# Properties predicted by machine learning for materials that may not exist (not first-principles results)

Calculations on ErAu2 on 4H-SiC(0001) with ML-r2SCAN yield an interface energy of 1.80 J m-2. Calculations on the molybdenum phosphide/AlGaSb₂(001) contact with ML-r2SCAN yield an interface energy of 1.20 J m-2. Calculations on YCu5 on InP(110) with ML-r2SCAN yield an interface energy of 0.03 J m-2. With ML-r2SCAN, we obtain for the ScRh₃/InGaAs₂(001) contact an interface energy of 0.02 J m-2.